Estimates for ideal, clean interfaces

| compound | method | remark | work of separation [J/m^2] |
|---|---|---|---|
| hexagonal Si3N4(0001) covered by hexagonal Pm(0001) | estimated r²SCAN+rVV10 | this method failed a lab check: work of separation | 3.2 |
| P63/mmc Mo2GaC(0001) on P63/mcm Zr5Ge3(0001) | estimated r²SCAN+rVV10 | - | 4.4 |
| perovskite CaSnO3(001) covered by hexagonal Ti(0001) | estimated r²SCAN+rVV10 | this method failed a lab check: work of separation | 5.1 |
| trigonal SiO2(01-11) covered by tetragonal TiAl(101) | estimated r²SCAN+rVV10 | this method failed a lab check: work of separation | 2.2 |